These calculated values have been blurred a little, so none is exact

Compound & Symmetry & System & Method & Remark & Result \\
\hline
quartz (SiO$_2$) & P3$_2$21, No. 154 & Li$_{\mathrm{i}}$–S$_{\mathrm{O}}$ & approximate HSE06 & the host may rearrange around S_O–Li_i(-1); the host may rearrange around Li_i(-1) & pair binding energy for S$_{\mathrm{O}}^{×}$ + Li$_{\mathrm{i}}$′ → (S$_{\mathrm{O}}$-Li$_{\mathrm{i}}$)′ (> 0 is attractive) 0.83 eV \\
baddeleyite-type HfO$_2$ & - & W$_{\mathrm{Hf}}$–Si$_{\mathrm{Hf}}$ & approximate HSE06 & - & pair binding energy for Si$_{\mathrm{Hf}}^{×}$ + W$_{\mathrm{Hf}}^{••}$ → (Si$_{\mathrm{Hf}}$-W$_{\mathrm{Hf}}$)$^{••}$ (> 0 is attractive) 0.49 eV \\
α-Al$_2$O$_3$ & - & La$_{\mathrm{Al}}$–C$_{\mathrm{O}}$ & approximate HSE06 & - & pair binding energy for C$_{\mathrm{O}}^{×}$ + La$_{\mathrm{Al}}^{×}$ → (C$_{\mathrm{O}}$-La$_{\mathrm{Al}}$)$^{×}$ (> 0 is attractive) 1.03 eV \\
baddeleyite (ZrO$_2$) & - & C$_{\mathrm{O}}$–Al$_{\mathrm{Zr}}$ & approximate HSE06 & - & pair binding energy for neutral pair from neutral constituents (> 0 is attractive) 3.08 eV \\